Output of a DFT surrogate for possibly hypothetical materials

Task: estimate the ML-DFT (r2SCAN) result for CdH24K4Mg7Na4 (C2/m, #12).
Answer: effective hole mass for density of states calculations 2.8 m₀

Q: What does ML-r2SCAN+rVV10 give for Cl4H10Li10MnN2 (C2/c, #15)?
A: The effective hole mass for density of states calculations is 16 m₀.

Q: What does ML-DFT (r2SCAN) give for AgO6TeV (P-31c, #163)?
A: The effective hole mass for density of states calculations is 3.0 m₀.

Q: What does ML-DFT (r2SCAN) give for CaF9Hg2Rb3 (P-3m1, #164)?
A: The effective hole mass for density of states calculations is 9 m₀.

Task: estimate the ML-DFT (r2SCAN) result for Ag6O30PtRu2Sr15 (I4/mmm, #139).
Answer: effective hole mass for density of states calculations 5 m₀

Task: estimate the ML-r2SCAN+rVV10 result for Hg2MgMnTe4 (Immm, #71).
Answer: effective hole mass for density of states calculations 1.3 m₀

Task: estimate the ML-DFT (r2SCAN) result for Ba4F6O (P42/nmc, #137).
Answer: effective hole mass for density of states calculations 27 m₀

Q: What does ML-r2SCAN+U give for CdNa4O3 (Cc, #9)?
A: The effective hole mass for density of states calculations is 11 m₀.

Q: What does ML-DFT (r2SCAN) give for K2O4W (Pnma, #62)?
A: The effective hole mass for density of states calculations is 10 m₀.

Q: What does ML-r2SCAN+U give for AlCoHo2O6 (R-3, #148)?
A: The effective hole mass for density of states calculations is 9 m₀.

Q: What does ML-r2SCAN+rVV10 give for AlBr4LiO6S3 (Pnma, #62)?
A: The effective hole mass for density of states calculations is 9 m₀.

Task: estimate the ML-DFT (r2SCAN) result for AgF6Nb (C2/m, #12).
Answer: effective hole mass for density of states calculations 8 m₀

Task: estimate the ML-r2SCAN+rVV10 result for C10F7N3 (P-1).
Answer: effective hole mass for density of states calculations 7 m₀

Task: estimate the ML-DFT (r2SCAN) result for O9Sr3W2 (P-1, #2).
Answer: effective hole mass for density of states calculations 8 m₀

Q: What does ML-r2SCAN+rVV10 give for CdK2Sc2SiTe7 (I-42d, #122)?
A: The effective hole mass for density of states calculations is 1.4 m₀.

Q: What does ML-DFT (r2SCAN) give for Y4Ti6W3O24 (R32)?
A: The effective hole mass for density of states calculations is 6 m₀.

Task: estimate the ML-DFT (r2SCAN) result for O3SSnZnZr (Imma, #74).
Answer: effective hole mass for density of states calculations 1.4 m₀

Q: What does ML-r2SCAN+U give for Sr2NiF7 (P21/c)?
A: The effective hole mass for density of states calculations is 14 m₀.

Task: estimate the ML-DFT (r2SCAN) result for BaO7Te2Zn (Ama2, #40).
Answer: effective hole mass for density of states calculations 5 m₀

Task: estimate the ML-r2SCAN+U result for GaNMoO6 (P42nm).
Answer: effective hole mass for density of states calculations 6 m₀

Q: What does ML-DFT (r2SCAN) give for F4GaSn (P-421c, #114)?
A: The effective hole mass for density of states calculations is 5 m₀.

Task: estimate the ML-DFT (r2SCAN) result for AlHO2 (I4/m, #87).
Answer: effective hole mass for density of states calculations 5 m₀

Q: What does ML-DFT (r2SCAN) give for Mg2InCrS4 (Pmn21)?
A: The effective hole mass for density of states calculations is 4 m₀.

Task: estimate the ML-DFT (r2SCAN) result for As2GeRb3S6 (C2/m, #12).
Answer: effective hole mass for density of states calculations 5 m₀